Pd3Co4Zn2 (Pmm2) was studied in ML-DFT (r2SCAN), where its elastic modulus c44 equals 70.3 GPa.
Th₇ZrO₁₆ (I-4m2) was studied in ML-DFT (r2SCAN), where its elastic modulus c44 equals 53.2 GPa.
Ta₂Si (ditantalum silicide) (I4/mmm) was studied in ML-DFT (r2SCAN), where its elastic modulus c44 equals 111.8 GPa.
BaRhSbO₆ (P312) was studied in ML-r²SCAN+U, where its elastic modulus c44 equals 32.4 GPa.
Within ML-r²SCAN+U, Ba2Ni(SeO3)3 (P-1) is found to have an elastic modulus c44 of 24.3 GPa.
CaFeRuP2 (I-4m2) was studied in ML-DFT (r2SCAN), where its elastic modulus c44 equals 55.4 GPa.
SrAg2GeF8 (P-43m) was studied in ML-DFT (r2SCAN), where its elastic modulus c44 equals 8.0 GPa.
Ti₅ZnGa₃ (P6₃/mcm) was studied in ML-DFT (r2SCAN), where its elastic modulus c44 equals 74.6 GPa.
MgAl₃In₁₆Ni₃Au (Pm) was studied in ML-DFT (r2SCAN), where its elastic modulus c44 equals 26.2 GPa.
Sb₂Cu₃Al (Cmmm) was studied in ML-DFT (r2SCAN), where its elastic modulus c44 equals 29.7 GPa.
V₂Nb₂Ir₅ (P-1) was studied in ML-DFT (r2SCAN), where its elastic modulus c44 equals 139.8 GPa.
Within ML-DFT (r2SCAN), V₂Ni₃ (I4/mmm) is found to have an elastic modulus c44 of 122.9 GPa.
Within ML-r²SCAN+rVV10, Li₁₀H₁₆N₂O₈ (P-1) is found to have an elastic modulus c44 of 14.9 GPa.
Within ML-r²SCAN+rVV10, C₈Rb₁₁Br₄CsO₈ (P-1) is found to have an elastic modulus c44 of 9.3 GPa.
Ta₆CdPt (Pm-3) was studied in ML-DFT (r2SCAN), where its elastic modulus c44 equals 65.4 GPa.
La₆Mg₃Si₁₅AsRh₁₃ (P-4m2) was studied in ML-DFT (r2SCAN), where its elastic modulus c44 equals 70.6 GPa.